Estimated by a model fitted to DFT

* film of V2C(010) [Pbcn] on NbGe2(10-10) [P6222]: ML-r²SCAN+rVV10 ideal work of separation 3.9 J m-2